| compound | symmetry | functional | Drude plasma energy ħΩ_p [eV] |
|---|---|---|---|
| monoclinic La1 P1 Pt1 Sn2 | C2/c, No. 15 | ML-r²SCAN | 2.95 |
| rhombohedral Au9 Ca5 In4 Y1 Zn3 | R-3m, No. 166 | ML-r²SCAN | 4.07 |